Estimates, from a fitted model

For each compound: ML-estimated mean atomic volume [Å³]; ML-estimated thermal conductivity [W/(m K)]; ML-estimated highest Γ-point phonon frequency [cm⁻¹]; ML-estimated incompressibility [GPa]; ML-estimated formation energy [eV/atom]
Cu2 Hg1 Pt4 14.8, 60, 220, 203, -0.10
F12 Ga3 Na1 Rb2 (P2₁/m, #11) 14.4, 2.0, 630, 41.3, -3.0
Ag1 As1 S4 Zn2 21, 0.8, 400, 55, -0.54
F2 H9 N7 Os1 9.0, 1.8, 3200, 18.2, -0.24
Br1 Cl4 H10 O2 P2 Sb1 15.8, 0.9, 2600, 10.3, -0.66
Sr3MgRhS6 22, 1.2, 380, 63, -1.7
B4 F3 K1 Ni1 O6 11.1, 4.3, 1400, 57, -2.6
Bi1 Cl6 Ga1 29, 0.63, 380, 13.7, -1.2
Ca3 O9 Pt1 Ti2 11.2, 2.7, 800, 166, -2.9
Mn5 Nd1 16.3, 3.0, 270, 77, -0.08
IrC3O12Se3F3 13.8, 1.8, 1500, 24.8, -1.1
Pb1 S7 Sc4 21, 1.6, 380, 71, -1.9
In2 Yb1 26, 10, 150, 52, -0.50
Ag3 K9 Mg10 S14 Se2 24, 1.2, 380, 34.4, -1.5
Sr4CrAs2O10 14.5, 1.5, 900, 87, -2.6
SmAgTe2 29, 0.9, 150, 45.4, -1.1
Al2 C3 Mo1 10.6, 26, 830, 209, -0.21
Br3 C6 Cl1 Mn1 O2 21, 2.1, 1800, 11.4, -0.36
CuGaBr4 29, 0.9, 260, 16.8, -0.9
C12 Ga2 N12 Si2 Te15 26, 2.1, 2300, 12.9, 0.29
Ag3 K1 Pr2 Te5 31, 0.59, 170, 36.1, -1.0
Fe5 Ge2 12.3, 12, 290, 139, -0.10
Br4 C2 N4 Sn1 25, 1.7, 2200, 10.2, 0.11
Nd2 O4 Se1 Si1 15.3, 2.3, 870, 114, -3.3